Estimated by a model fitted to DFT

{"compound": "monoclinic Sr2B2O5(001)/perovskite YCrO3(100)", "method": "ML-estimated r²SCAN+rVV10", "work of separation [J/m2]": 1.5}
{"compound": "Ru(0001)/MoSi-ended Mo3Si(001) (A15 structure)", "method": "ML-estimated r²SCAN+rVV10", "remark": "this method has passed no lab check, and failed one on pairs that react", "work of separation [J/m2]": 4.9}
{"compound": "P63/mmc Cr2AlC(0001) on Pm-3m Ca3BiN(100)", "method": "ML-estimated r²SCAN+rVV10", "remark": "this method failed a lab check: work of separation", "work of separation [J/m2]": 1.9}
{"compound": "TiO2(110) (P42/mnm)/orthorhombic K2Se3(110)", "method": "ML-estimated r²SCAN+rVV10", "work of separation [J/m2]": 0.5}
{"compound": "Fd-3m LaNi2(100) on R-3m MoB2(01-12)", "method": "ML-estimated r²SCAN+rVV10", "work of separation [J/m2]": 3.6}
{"compound": "P6/mmm SrPd5(0001) on P-3m1 CaI2(0001)", "method": "ML-estimated r²SCAN+rVV10", "remark": "this method failed a lab check: work of separation", "work of separation [J/m2]": 0.6}
{"compound": "Fm-3m Ca(111) on I4/mmm Ba2HfS4(110)", "method": "ML-estimated r²SCAN+rVV10", "remark": "this method failed a lab check: work of separation", "work of separation [J/m2]": 1.2}
{"compound": "R-3m Ba3P2O8(0001) on Fm-3m CaS(100)", "method": "ML-estimated r²SCAN+rVV10", "work of separation [J/m2]": 0.4}
{"compound": "I4/mmm WSi2(110) on Fd-3m TiW(111) [bcc (111)]", "method": "ML-estimated r²SCAN+rVV10", "work of separation [J/m2]": 4.6}
{"compound": "hexagonal BaAg5(0001)/cubic RuAl(111)", "method": "ML-estimated r²SCAN+rVV10", "work of separation [J/m2]": 2.5}
{"compound": "tetragonal Sn(110)/pyrite-type CuS2(100)", "method": "ML-estimated r²SCAN+rVV10", "work of separation [J/m2]": 0.8}
{"compound": "I4/mmm Rb2HgO2(110) on Pnma MoO3(100)", "method": "ML-estimated r²SCAN+rVV10", "work of separation [J/m2]": 0.3}
{"compound": "CuAu(101)/W2C(111) (ζ-Fe2N structure)", "method": "ML-estimated r²SCAN+rVV10", "remark": "this method has passed no lab check, and failed one on pairs that react", "work of separation [J/m2]": 3}
{"compound": "cubic ZrC(100)/orthorhombic ScGe(111)", "method": "ML-estimated r²SCAN+rVV10", "work of separation [J/m2]": 1.9}
{"compound": "TaN(10-10) (P-6m2)/cuprite Cu2O(110)", "method": "ML-estimated r²SCAN+rVV10", "remark": "this method failed a lab check: work of separation", "work of separation [J/m2]": 1.3}
{"compound": "Pnma Nb2C(201) on Fd-3m LiGa(100)", "method": "ML-estimated r²SCAN+rVV10", "work of separation [J/m2]": 3}
{"compound": "cubic PrB6(111)/TaN(10-10) (P-62m)", "method": "ML-estimated r²SCAN+rVV10", "work of separation [J/m2]": 3.3}
{"compound": "Pm-3m RuAl(100) on Fm-3m Ag(110)", "method": "ML-estimated r²SCAN+rVV10", "work of separation [J/m2]": 2.9}
{"compound": "hexagonal TaSi2(0001)/hexagonal AuSn(10-11)", "method": "ML-estimated r²SCAN+rVV10", "work of separation [J/m2]": 2.2}
{"compound": "Sr(001)/CaO(001) (rock salt structure)", "method": "ML-estimated r²SCAN+rVV10", "remark": "this method failed a lab check: a work of adhesion's change between two substrates", "work of separation [J/m2]": 0.3}
{"compound": "cubic BaTe(100)/cubic CsPbF3(110)", "method": "ML-estimated r²SCAN+rVV10", "work of separation [J/m2]": 0.4}
{"compound": "orthorhombic PdGe(101)/cubic KMgF3(100)", "method": "ML-estimated r²SCAN+rVV10", "remark": "this method failed a lab check: work of separation", "work of separation [J/m2]": 0.5}
{"compound": "AlB2-type YSi2(11-20)/cubic Fe(110)", "method": "ML-estimated r²SCAN+rVV10", "work of separation [J/m2]": 3.2}
{"compound": "hexagonal InN(0001)B/trigonal HfS2(0001)", "method": "ML-estimated r²SCAN+rVV10", "work of separation [J/m2]": 0.4}
{"compound": "hexagonal WC(10-10)/cubic ZnSe(110)", "method": "ML-estimated r²SCAN+rVV10", "remark": "this method failed a lab check: work of separation", "work of separation [J/m2]": 0.9}
{"compound": "cubic LaTe(100)/trigonal PtSe2(0001)", "method": "ML-estimated r²SCAN+rVV10", "work of separation [J/m2]": 1.2}
{"compound": "body-centered tetragonal In(101)/tetragonal FeNi(101)", "method": "ML-estimated r²SCAN+rVV10", "work of separation [J/m2]": 2.4}
{"compound": "chalcopyrite-type CuPN2(101)/cubic GaAs(110)", "method": "ML-estimated r²SCAN+rVV10", "work of separation [J/m2]": 1.2}
{"compound": "Ta(110) on LaGaO3(100) (orthorhombic perovskite structure)", "method": "ML-estimated r²SCAN+rVV10", "remark": "this method failed a lab check: a work of adhesion's change between two substrates", "work of separation [J/m2]": 2.9}
{"compound": "L21 Co2FeAl(111)/orthorhombic Nb3B4(001)", "method": "ML-estimated r²SCAN+rVV10", "work of separation [J/m2]": 5.2}
{"compound": "orthorhombic FeSe2(101)/cubic TiNiSn(110)", "method": "ML-estimated r²SCAN+rVV10", "work of separation [J/m2]": 2.4}
{"compound": "Fd-3m C(111) on Fm-3m Xe(100)", "method": "ML-estimated r²SCAN+rVV10", "work of separation [J/m2]": 0.3}